Estimated by a model fitted to DFT

Calculations on the (Be_Sc–As_Sc) defect complex in cubic Sc2O3 with ML-HSE06 (remark: shallow levels aren't counted) yield a (2+/3+) CTL above the VBM of 0.5 eV. With estimated HSE06, we obtain for the (Sn_Mg–I_O) defect complex in rock-salt MgO an E_bind ((I_O–Sn_Mg)^{-} formed from I_O^{-} + Sn_Mg^{0}, positive if bound) of 1.21 eV.